Estimated by a model fitted to DFT

Crystal & Functional & Interface separation energy [J m⁻²] \\
\hline
orthorhombic ZrPtGe(001) grown on orthorhombic VB(111) & estimated r2SCAN+rVV10 & 3.49 \\
Fm-3m PtIn2(111) on Cmcm TaB(111) & estimated r2SCAN+rVV10 & 2.37 \\